Estimates, from a fitted model

Columns: ML-estimated Debye temperature Θ_D [K]; ML-estimated polycrystalline bulk modulus [GPa]; ML-estimated hardness [GPa]; ML-estimated energy of formation [eV/at.]
Ba6Ni23, 260, 91, 3.62, -0.04
Pt$_3$Si (platinum silicide), 250, 242, 4.59, -0.59
Mg$_3$Ga$_2$Si$_3$O$_{12}$, 700, 163, 14.4, -3.0
Ce2LuGa3Sn, 240, 71, 4.10, -0.72
intermetallic Ce$_3$In$_4$Pd$_3$, 200, 77, 3.59, -0.77
tetragonal LiFeSi (lithium iron silicide) (space group P4/nmm), 470, 72, 5.8, -0.29
TiNi$_2$Ge (titanium nickel germanide), 310, 169, 4.87, -0.57
PtNiS (platinum nickel sulfide), 260, 160, 2.53, -0.35
Sr2NaIn5Si8O24, 490, 111, 8.3, -2.8
intermetallic Ta$_8$Nb, 250, 195, 1.21, -0.04
LaMnGe$_3$ (lanthanum manganese germanide), 270, 79, 4.12, -0.55
LaIn2Te4, 180, 37.1, 1.68, -0.9
tetragonal intermetallic Tb$_6$Nb (space group I4/mcm), 170, 44.0, 0.97, -0.02
Ga$_8$Rh$_{3.88}$Ir$_{0.12}$P (gallium rhodium iridium phosphide), 310, 136, 5.9, -0.55
KTa$_{0.7}$Sb$_{0.3}$O$_3$, 460, 122, 7.2, -2.6
NaZn$_{0.8}$Cd$_{3.2}$As$_3$ (sodium zinc cadmium arsenide), 200, 45.3, 1.66, -0.28
orthorhombic La$_2$B$_4$Au$_5$ (space group Fmmm), 250, 125, 5.6, -0.39
YSiRu2C, 380, 178, 7.9, -0.65
CeAs$_2$ (cerium arsenide), 280, 73, 4.60, -1.1
tetragonal LaNi$_2$P$_{0.4}$Ge$_{1.6}$ (space group I4/mmm), 330, 114, 5.4, -0.76
Zr$_5$Cu$_{0.953}$Si$_{0.3}$Sn$_{2.7}$, 330, 115, 5.5, -0.68
intermetallic CeNi$_{0.72}$Pt$_{0.08}$Bi$_2$, 180, 71, 2.24, -0.65
CNiTi3, 510, 167, 9.7, -0.58
Ho$_3$Fe$_5$O$_{12}$ (holmium iron oxide), 500, 163, 11.2, -2.6